# Approximate values from a learned model (not simulated directly)

We ran ML-r2SCAN on the AlTl–a-Al₂O₃ interface (remark: a learned potential made the glass; this method failed a lab check) and found that its effective work function is 3.64 eV.